At the ML-HSE06 hybrid DFT level, LiLa2NbO6 (C2/m) shows a formation energy per atom of -3.17 eV/atom.